# Values estimated by a neural network for possibly hypothetical materials (not calculations)

[ML-r2SCAN] Ho4RhIn in F-43m: volume per atom = 25.6 A^3/atom
[ML-r2SCAN] Pd₇Rh₂Pt₂ in Imm2, #44: density of states at the Fermi energy = 1.19 per eV per atom
[ML-r2SCAN] NiAu6Zn5 in Immm: bulk modulus (K) = 142 GPa
[ML-HSE06] Li₆NIBr₂ in C2/m, #12: estimated band gap in the presence of spin-orbit coupling = 3.48 eV
[ML-r²SCAN+rVV10] Ag₂MnGeTe₄ in I4̄2m, #121: estimated direct gap Eg^dir = 0.30 eV
[ML-r2SCAN] Pd₉Cu₂Sn in P4/mmm, #123: absorptive part of the interband relative permittivity at 0.5 eV = 117
[ML-r2SCAN] BeTi₅O₁₁ in Pnma, #62: vib. free energy (200 K) = 71.4 meV per atom
[ML-r²SCAN+rVV10] Co(SO3)Cl in Pbca: vib. free energy (298 K) = 43 meV per atom
[ML-r²SCAN+rVV10] zircon-type ZrSiO₄(100)/hexagonal CdS(101̄0): smallest cross-interface atomic separation = 2.32 Å
[ML-r²SCAN+rVV10 shifted to the HSE06 gap] t-BaSnF₄: ordinary-ray index of refraction at a wavelength of 589 nm = 1.86
[ML-r2SCAN] HoAl₄Zn₅Ga₃ in P6₃/mmc, #194: absorptive part of the interband relative permittivity at 1 eV = 86
[ML-r2SCAN] Mg₂TaPdW₂ in Pm3̄n, #223: modulus of elasticity = 199 GPa